Estimated by a model fitted to DFT

[ML-estimated HSE06] monoclinic HfO2 [P21/c], Se on O's site next to interstitial Fe (remark: shallow levels aren't counted): charge-state transition level (−1/−2) referenced to the VBM = 5.34 eV